Values estimated by a neural network for known or invented materials (not calculations):

With ML-r2SCAN, we obtain for amorphous SiO2/HfO2 with an oxide layer of 75% Ge and 25% W (remark: a learned potential made the glass; this method failed a lab check; the HfO2 is largely crystalline) a threshold voltage shift of -0.161 V.
Calculations on amorphous SiO₂/HfO₂ with a mixed-oxide dipole layer (75% Ba, 25% Lu) with ML-r2SCAN (remark: a learned potential made the glass; this method failed a lab check; the HfO2 is largely crystalline) yield a threshold voltage shift of -1.128 V.
With ML-r2SCAN, we obtain for amorphous SiO2/HfO2 with an oxide layer of 75% Mo and 25% Pb (remark: a learned potential made the glass; this method failed a lab check; the HfO2 is largely crystalline) a threshold voltage shift of -0.473 V.
With ML-r2SCAN, we obtain for amorphous SiO₂/HfO₂ with a mixed-oxide dipole layer (50% Dy, 50% Tm) (remark: a learned potential made the glass; this method failed a lab check; the HfO2 is largely crystalline) a threshold voltage shift of -0.316 V.
Calculations on amorphous SiO₂/HfO₂ with a mixed-oxide dipole layer (50% Ce, 50% Dy) with ML-r2SCAN (remark: a learned potential made the glass; this method failed a lab check; the HfO2 is largely crystalline) yield a threshold voltage shift of -0.445 V.
With ML-r2SCAN, we obtain for amorphous SiO₂/HfO₂ with a mixed-oxide dipole layer (75% Ba, 25% Sc) (remark: a learned potential made the glass; this method failed a lab check; the HfO2 is largely crystalline) a threshold voltage shift of -1.135 V.
With ML-r2SCAN, we obtain for the a-SiO₂/radium oxide/a-HfO₂ heterostructure (remark: a learned potential made the glass; this method failed a lab check; the HfO2 is largely crystalline) a threshold voltage shift of -1.120 V.
Calculations on amorphous SiO₂/HfO₂ with a mixed-oxide dipole layer (50% B, 50% Ti) with ML-r2SCAN (remark: a learned potential made the glass; this method failed a lab check; the HfO2 is largely crystalline) yield a threshold voltage shift of -0.112 V.
Calculations on amorphous SiO₂/HfO₂ with a mixed-oxide dipole layer (75% Sn, 25% Ce) with ML-r2SCAN (remark: a learned potential made the glass; this method failed a lab check; the HfO2 is largely crystalline) yield a threshold voltage shift of -0.168 V.
With ML-r2SCAN, we obtain for amorphous SiO₂/HfO₂ with a mixed-oxide dipole layer (75% V, 25% Mg) (remark: a learned potential made the glass; this method failed a lab check; the HfO2 is largely crystalline) a threshold voltage shift of -0.198 V.
Calculations on amorphous SiO₂/HfO₂ with a mixed-oxide dipole layer (75% Ga, 25% Sr) with ML-r2SCAN (remark: a learned potential made the glass; this method failed a lab check; the HfO2 is largely crystalline) yield a threshold voltage shift of -0.316 V.
Calculations on amorphous SiO₂/HfO₂ with a mixed-oxide dipole layer (50% Ta, 50% La) with ML-r2SCAN (remark: a learned potential made the glass; this method failed a lab check; the HfO2 is largely crystalline) yield a threshold voltage shift of -0.364 V.
With ML-r2SCAN, we obtain for amorphous SiO2/HfO2 with an oxide layer of 50% Gd and 50% Pm (remark: a learned potential made the glass; this method failed a lab check; the HfO2 is largely crystalline) a threshold voltage shift of -0.508 V.
Calculations on ScO_x-inserted amorphous SiO₂/HfO₂ at a cation dose of 10.9×10¹⁴ cm⁻² with ML-r2SCAN (remark: a learned potential made the glass; this method failed a lab check; the HfO2 is largely crystalline) yield a threshold voltage shift of -0.118 V.
With ML-r2SCAN, we obtain for amorphous SiO2/HfO2 with an oxide layer of 75% Ca and 25% Ac (remark: a learned potential made the glass; this method failed a lab check; the HfO2 is largely crystalline) a threshold voltage shift of -0.830 V.
Calculations on amorphous SiO2/HfO2 with an oxide layer of Na with ML-r2SCAN (remark: a learned potential made the glass; this method failed a lab check; the HfO2 is largely crystalline) yield a threshold voltage shift of -1.634 V.
With ML-r2SCAN, we obtain for amorphous SiO₂/HfO₂ with a mixed-oxide dipole layer (75% Pb, 25% Y) (remark: a learned potential made the glass; this method failed a lab check; the HfO2 is largely crystalline) a threshold voltage shift of -0.797 V.
Calculations on amorphous SiO₂/HfO₂ with a mixed-oxide dipole layer (75% In, 25% Sr) with ML-r2SCAN (remark: a learned potential made the glass; this method failed a lab check; the HfO2 is largely crystalline) yield a threshold voltage shift of -0.513 V.
Calculations on amorphous SiO₂/HfO₂ with a mixed-oxide dipole layer (75% Mn, 25% C) with ML-r2SCAN (remark: a learned potential made the glass; this method failed a lab check; the HfO2 is largely crystalline) yield a threshold voltage shift of -0.418 V.
Calculations on amorphous SiO2/HfO2 with an oxide layer of 50% Tb and 50% In with ML-r2SCAN (remark: a learned potential made the glass; this method failed a lab check; the HfO2 is largely crystalline) yield a threshold voltage shift of -0.269 V.
Calculations on amorphous SiO₂/HfO₂ with a mixed-oxide dipole layer (75% Lu, 25% Ti) with ML-r2SCAN (remark: a learned potential made the glass; this method failed a lab check; the HfO2 is largely crystalline) yield a threshold voltage shift of -0.150 V.
Calculations on amorphous SiO₂/HfO₂ with a mixed-oxide dipole layer (75% Nb, 25% Te) with ML-r2SCAN (remark: a learned potential made the glass; this method failed a lab check; the HfO2 is largely crystalline) yield a threshold voltage shift of -0.476 V.
Calculations on amorphous SiO₂/HfO₂ with a mixed-oxide dipole layer (50% Sr, 50% Tl, 3.6×10¹⁴ cations/cm²) with ML-r2SCAN (remark: a learned potential made the glass; this method failed a lab check; the HfO2 is largely crystalline) yield a threshold voltage shift of -1.177 V.
With ML-r2SCAN, we obtain for amorphous SiO₂/HfO₂ with a mixed-oxide dipole layer (50% Po, 50% Th) (remark: a learned potential made the glass; this method failed a lab check; the HfO2 is largely crystalline) a threshold voltage shift of -0.785 V.
With ML-r2SCAN, we obtain for amorphous SiO2/HfO2 with an oxide layer of 75% Sc and 25% Ba (remark: a learned potential made the glass; this method failed a lab check; the HfO2 is largely crystalline) a threshold voltage shift of -0.560 V.
With ML-r2SCAN, we obtain for amorphous SiO₂/HfO₂ with a mixed-oxide dipole layer (50% Nb, 50% Sc) (remark: a learned potential made the glass; this method failed a lab check; the HfO2 is largely crystalline) a threshold voltage shift of -0.110 V.
With ML-r2SCAN, we obtain for amorphous SiO₂/HfO₂ with a mixed-oxide dipole layer (75% Ba, 25% Ti) (remark: a learned potential made the glass; this method failed a lab check; the HfO2 is largely crystalline) a threshold voltage shift of -1.120 V.
Calculations on amorphous SiO₂/HfO₂ with a mixed-oxide dipole layer (75% Sc, 25% C) with ML-r2SCAN (remark: a learned potential made the glass; this method failed a lab check; the HfO2 is largely crystalline) yield a threshold voltage shift of -0.178 V.
Calculations on amorphous SiO₂/HfO₂ with a mixed-oxide dipole layer (50% As, 50% Ge) with ML-r2SCAN (remark: a learned potential made the glass; this method failed a lab check; the HfO2 is largely crystalline) yield a threshold voltage shift of -0.286 V.
Calculations on amorphous SiO₂/HfO₂ with a mixed-oxide dipole layer (75% Li, 25% In) with ML-r2SCAN (remark: a learned potential made the glass; this method failed a lab check; the HfO2 is largely crystalline) yield a threshold voltage shift of -0.760 V.
With ML-r2SCAN, we obtain for amorphous SiO₂/HfO₂ with a mixed-oxide dipole layer (75% Yb, 25% Zr) (remark: a learned potential made the glass; this method failed a lab check; the HfO2 is largely crystalline) a threshold voltage shift of -0.199 V.
Calculations on amorphous SiO₂/HfO₂ with a mixed-oxide dipole layer (75% Yb, 25% Y) with ML-r2SCAN (remark: a learned potential made the glass; this method failed a lab check; the HfO2 is largely crystalline) yield a threshold voltage shift of -0.297 V.